Surrogate-model predictions

Formula	Symmetry	Case	Functional	Result
monoclinic HfO2	P21/c	nearest-neighbor pair of a Li atom at an interstitial site and a V_O vacancy	ML-estimated HSE06	binding energy evaluated at mid-gap -0.17 eV
C	-	Cu on the C site paired with a C vacancy in charge state -1, diamond-cubic	ML-estimated r2SCAN	energy barrier for diffusion (excluding formation) 8.14 eV
4H-SiC	-	complex of an Al_C substitution and a Li atom at an interstitial site	ML-HSE06	binding energy for E_F pinned at mid-gap 1.05 eV
bixbyite Y2O3	-	C_O substitution next to carbon at an yttrium site	ML-estimated HSE06	defect-pair binding energy for C_O(+2) + C_Y(+1) → C_O–C_Y(+3) 3.88 eV
wurtzite ZnO	-	F_i defect and a single Li atom replacing Zn side by side	estimated HSE06	pair binding energy at total charge -2 -0.25 eV
baddeleyite (ZrO2)	-	extra F atom between lattice sites paired with one Fe atom in place of a host Zr atom at nearest-neighbour distance	ML-HSE06	pair binding energy at total charge +1 0.42 eV
bixbyite In2O3	Ia-3	Fe at an interstitial site immediately neighbouring B substituting for In	ML-predicted HSE06	equilibrium binding energy at the conduction band's bottom 0.93 eV
Ge	-	Hf atom at an interstitial site in charge state 0, diamond-cubic	estimated r2SCAN	diffusion barrier 1.75 eV